Machine-learning estimates, not calculations

{"compound": "I4mm Pb2ZrTiO6(100) [perovskite (110)] with a P-4m2 Si3Ge(210) [diamond structure (310)] overlayer", "method": "surrogate r2SCAN+rVV10", "work of separation per unit area [J/m^2]": 2.15}
{"compound": "P63/mmc K3Sb(10-11) with an I41/amd Sn(100) overlayer", "method": "surrogate r2SCAN+rVV10", "remark": "this method failed a lab check: work of separation", "work of separation per unit area [J/m^2]": 0.63}
{"compound": "I4/m Ti5Se4(110) with a Fm-3m NbN(100) overlayer", "method": "surrogate r2SCAN+rVV10", "work of separation per unit area [J/m^2]": 1.17}
{"compound": "Pm-3m Ni3Si(110) on Fm-3m LuS(100)", "method": "surrogate r2SCAN+rVV10", "work of separation per unit area [J/m^2]": 2.73}
{"compound": "P21212 Pd7Se4(010) on Immm Sr2PdO3(001)", "method": "surrogate r2SCAN+rVV10", "remark": "this method failed a lab check: work of separation", "work of separation per unit area [J/m^2]": 0.93}
{"compound": "I4/mmm WSi2(101) with a P63/mmc PdTe(10-10) overlayer", "method": "surrogate r2SCAN+rVV10", "work of separation per unit area [J/m^2]": 1.72}
{"compound": "P-3m1 MgAl2C2(0001) with a P63/mmc Mo2GaC(0001) overlayer", "method": "surrogate r2SCAN+rVV10", "remark": "this method failed a lab check: work of separation", "work of separation per unit area [J/m^2]": 2.94}
{"compound": "F-43m SiGe(110) with a Pm-3m PrCd(100) overlayer", "method": "surrogate r2SCAN+rVV10", "remark": "this method failed a lab check: work of separation", "work of separation per unit area [J/m^2]": 2.63}
{"compound": "Fddd TiGe2(111) on F-43m NdPdBi(110)", "method": "surrogate r2SCAN+rVV10", "remark": "this method failed a lab check: work of separation", "work of separation per unit area [J/m^2]": 1.64}
{"compound": "Pm-3m CsPbBr3(110) with a Pm-3m TaIr3(100) overlayer", "method": "surrogate r2SCAN+rVV10", "remark": "this method failed a lab check: work of separation", "work of separation per unit area [J/m^2]": 1.18}
{"compound": "I4/mmm Ba2SnO4(001) with a Fm-3m TiC(100) overlayer", "method": "surrogate r2SCAN+rVV10", "remark": "this method failed a lab check: work of separation", "work of separation per unit area [J/m^2]": 0.9}
{"compound": "I4/mmm TiAl3(001) on Pm-3m NbIr3(110)", "method": "surrogate r2SCAN+rVV10", "work of separation per unit area [J/m^2]": 5.36}